{"compound": "KNaThF6", "space_group": "P-3", "method": "ML-r2SCAN", "static dielectric constant ε_0": 8.7}
{"compound": "Ca2W3O8", "space_group": "I2_12_12_1", "method": "ML-r2SCAN", "static dielectric constant ε_0": 13.1}
{"compound": "Ac3Ag3As4", "space_group": "I-43d", "method": "ML-r²SCAN and r²SCAN+rVV10", "static dielectric constant ε_0": 26.3}
{"compound": "ordered Sr0.5Ca0.5O", "space_group": "Pnma", "method": "ML-r²SCANh", "static dielectric constant ε_0": 14.7}
{"compound": "DyB3O6", "space_group": "C2/c", "method": "ML-r2SCAN", "static dielectric constant ε_0": 8.5}
{"compound": "Na2MgTi(PO4)2(SO4)", "space_group": "Cc", "method": "ML-PBE0", "static dielectric constant ε_0": 11.2}
{"compound": "BaMgGeS4", "space_group": "Fdd2", "method": "ML-r²SCAN and r²SCAN+rVV10", "static dielectric constant ε_0": 8.7}
{"compound": "CoZrSbO6", "space_group": "P4_2nm", "method": "ML-r²SCAN+U and HSE06", "static dielectric constant ε_0": 22.3}